Surrogate-model predictions

film of W(111) (Pm-3n) on Pd3S(001) (Cmcm) | surrogate r²SCAN+rVV10 | interface separation energy 4.7 J m-2
Pm-3m MgPd(111) on R-3m RbErO2(10-14) | surrogate r²SCAN+rVV10 (remark: this method failed a lab check: work of separation) | interface separation energy 1 J m-2
film of NbSb2(001) (C2/m) on ZrB2(10-11) (P6/mmm) | surrogate r²SCAN+rVV10 | interface separation energy 2.9 J m-2
film of CuSe2(010) (Pnnm) on BaCl2(001) (Pnma) | surrogate r²SCAN+rVV10 (remark: this method failed a lab check: work of separation) | interface separation energy 0.3 J m-2
film of BiVO4(110) (C2/c) on KF(100) (Fm-3m) | surrogate r²SCAN+rVV10 | interface separation energy 0.3 J m-2
Cmcm TiSi2(010) on P63/mmc Ti(10-10) | surrogate r²SCAN+rVV10 | interface separation energy 4.8 J m-2
P42/mnm IrO2(110) on Im-3m Fe(110) | surrogate r²SCAN+rVV10 | interface separation energy 3.4 J m-2
film of Ti(0001) (P6_3/mmc) on Ba2TiSi2O8(110) (P4bm) | surrogate r²SCAN+rVV10 (remark: this method failed a lab check: work of separation) | interface separation energy 2.5 J m-2
film of FeCo(110) (Pm-3m) on Cu3Al(021) (Pmmn) | surrogate r²SCAN+rVV10 | interface separation energy 3.4 J m-2
Cmc21 Bi2GeO5(110) on Fm-3m LiF(100) | surrogate r²SCAN+rVV10 | interface separation energy 0.5 J m-2
film of IrO2(101) (P4_2/mnm) on TaB2(0001) (P6/mmm) | surrogate r²SCAN+rVV10 | interface separation energy 5.6 J m-2
La(001)/LiYF4(101) (scheelite structure) | surrogate r²SCAN+rVV10 (remark: this method failed a lab check: a work of adhesion's change between two substrates) | work of interfacial separation per unit area 0.5 J m-2
I4/mcm Zr2Ni(110) on Pnma Ca2Sn(100) | surrogate r²SCAN+rVV10 (remark: this method failed a lab check: work of separation) | interface separation energy 1.9 J m-2
film of HoTe(100) (Fm-3m) on LiAlGe(110) (F-43m) | surrogate r²SCAN+rVV10 (remark: this method failed a lab check: work of separation) | interface separation energy 1 J m-2
film of Co(0001) (P6_3/mmc) on HfRu(100) (Pm-3m) | surrogate r²SCAN+rVV10 | interface separation energy 4.6 J m-2
film of NiTe2(0001) (P-3m1) on YZn(111) (Pm-3m) | surrogate r²SCAN+rVV10 | interface separation energy 2.3 J m-2
Fm-3m Pt(110) on Cmmm Nb5B6(010) | surrogate r²SCAN+rVV10 | interface separation energy 5.8 J m-2
film of AlInP2(112) (P-4m2) [zincblende (110)] on KI(110) (Fm-3m) | surrogate r²SCAN+rVV10 | interface separation energy 0.4 J m-2
film of AgScO2(01-12) (R-3m) on ThNiSn(110) (F-43m) | surrogate r²SCAN+rVV10 | interface separation energy 2.2 J m-2
film of Ni2Si(100) (Pnma) on W(111) (Im-3m) | surrogate r²SCAN+rVV10 | interface separation energy 5.5 J m-2
film of Mo2GaC(10-12) (P6_3/mmc) on TiS2(0001) (P-3m1) | surrogate r²SCAN+rVV10 (remark: this method failed a lab check: work of separation) | interface separation energy 1.6 J m-2
film of MoTe2(001) (P2_1/m) on NbGa3(101) (I4/mmm) | surrogate r²SCAN+rVV10 | interface separation energy 0.9 J m-2
film of TaNi3(010) (Pmmn) on BaSiF6(10-10) (R-3m) | surrogate r²SCAN+rVV10 (remark: this method failed a lab check: work of separation) | interface separation energy 0.5 J m-2
film of WSi2(001) (I4/mmm) on SnO2(100) (P4_2/mnm) | surrogate r²SCAN+rVV10 (remark: this method failed a lab check: work of separation) | interface separation energy 2.7 J m-2